# Estimates from a network trained on simulations for materials that may not exist (not first-principles results)

With ML-r2SCAN meta-GGA, we obtain for silicon scandium oxynitride glass (Sc/(Si+Sc) = 0.49, N/(N+O) = 0.29) (remark: a learned potential made the glass) a predicted energy gap including band tails of 3.21 eV.
Calculations on Si0.05Sb0.09Te0.18H0.68 glass with ML-HSE06 hybrid DFT (remark: a learned potential made the glass) yield a predicted electronic gap not counting tail states of 2.57 eV.